Estimated by a model fitted to DFT

{"formula": "wurtzite AlN", "sg": "P63mc", "case": "Ga_Al substitution beside an Al_N substitution", "xc": "ML-estimated HSE06", "remark": "shallow levels aren't counted", "+4/+2 level, VBM-referenced [eV]": 1.84}
{"formula": "polar orthorhombic HfO2", "case": "Ta_Hf-Ti_Hf complex", "xc": "estimated HSE06", "energy released by the reaction Ta_Hf(+1) + Ti_Hf(+1) → Ta_Hf–Ti_Hf(+2) [eV]": 0.03}
{"formula": "4H-SiC", "case": "As_C substitutional defect and B occupying one C site on neighbouring sites", "xc": "surrogate HSE06", "reaction energy gain for As_C(+1) + B_C(0) → As_C–B_C(+1) [eV]": 0.36}
{"formula": "diamond cubic Si", "sg": "Fd-3m", "case": "Li_i defect paired with an extra Cr atom between lattice sites at nearest-neighbour distance", "xc": "ML-predicted HSE06", "equilibrium binding energy at the valence band's top [eV]": -0.17}
{"formula": "SiGe", "sg": "F-43m", "case": "Fe atom at an interstitial site [+2], ordered zinc-blende", "xc": "estimated r2SCAN", "migration barrier [eV]": 0.71}
{"formula": "monoclinic ZrO2", "sg": "P21/c", "case": "Lu_Zr-Ta_Zr complex", "xc": "ML-predicted HSE06", "neutral-state association energy [eV]": 4.32}
{"formula": "zinc-blende InP", "case": "interstitial vanadium diffusion, charge state +3", "xc": "estimated DFT-r2SCAN", "migration barrier [eV]": 1.44}
{"formula": "WSe2", "sg": "P63/mmc", "case": "Lu on interstitial sites, q = +3, bulk 2H", "xc": "surrogate HSE06", "long-range migration barrier [eV]": 1.56}
{"formula": "InGaZnO4", "sg": "P2/m", "case": "single O interstitial directly beside Ca at a site normally held by In, an ordered alloy", "xc": "surrogate HSE06", "binding energy of the pair in charge state -1 [eV]": 0.32}
{"formula": "wurtzite GaN", "sg": "P63mc", "case": "1NN complex of Te occupying one N site with one Zn atom in place of a host Ga atom", "xc": "ML-estimated HSE06", "binding energy for Te_N(+2) + Zn_Ga(0) → Te_N–Zn_Ga(+2) [eV]": 1.63}
{"formula": "rutile SnO2", "case": "nearest-neighbour configuration of substitutional S on the O site and Te substituting for O", "xc": "estimated HSE06", "binding energy of the pair in charge state +2 [eV]": 1.18}
{"formula": "α-Al2O3", "case": "nearest-neighbour configuration of the Hf_Al substitutional defect and one Fe atom in place of a host Al atom", "xc": "surrogate HSE06", "binding energy evaluated at mid-gap [eV]": 0.81}
{"formula": "B1 MgO", "case": "single Cl interstitial next to Na substituting for Mg", "xc": "ML-predicted HSE06", "pair binding energy (Na_Mg(-1) + Cl_i(0) → Na_Mg–Cl_i(-1)) [eV]": 0.36}
{"formula": "BeO", "case": "Hf atom at an interstitial site, q = +2, wurtzite", "xc": "surrogate r2SCAN", "migration barrier [eV]": 1.59}
{"formula": "rutile GeO2", "case": "nearest-neighbor pair of a Cu atom at an interstitial site and Te at an O site", "xc": "ML-estimated HSE06", "remark": "shallow levels aren't counted", "thermodynamic +1/0 level above the valence band [eV]": 3.73}
{"formula": "germanium", "case": "nearest-neighbor pair of a manganese interstitial and a F_i interstitial", "xc": "ML-estimated HSE06", "remark": "shallow levels aren't counted", "CBM-referenced depth of ε(+1/0) [eV]": 0.3}